Properties predicted by machine learning for possibly hypothetical materials (not simulated directly).

Y2Si2O7(010)/TeO3(11-20) stack / ML-r2SCAN+rVV10 with HSE06 band edges / valence offset (film less substrate): 1.38 eV